Surrogate-model predictions

crystal	theory	work of separation W_sep [J m⁻²]
film of cubic HfB12 (111) on face-centered cubic Al (111)	ML-estimated r2SCAN+rVV10	3.26